Estimates, from a fitted model

# ML-estimated compression modulus [GPa]; ML-estimated volume per atom [Å³]; ML-estimated heat of formation [eV/atom]; ML-estimated Young modulus [GPa]
Na3InS2.9O0.1 = 28 23.7 -1.18 33.4
SrAs2 = 42 25.9 -0.82 59
Ti2Sb (space group P4/nmm) = 110 18.53 -0.58 110
Cr2CsLiO7 = 20 16.61 -1.94 27.2
SiW2 = 290 14.29 -0.16 351
Br50S2 = 9 33.6 -0.06 10.3
Ca1.01Sn0.9898Zr0.0202Fe0.01Si0.98O5 = 120 12.22 -2.85 142
Fe2K3Cl9 = 19 25.5 -1.62 23.6